Surrogate-model predictions

1. wurtzite ZnO [P63mc], N on O's site next to interstitial N: estimated HSE06 hybrid DFT binding energy E_b for neutral defects (energy cost of separating the pair) 1.48 eV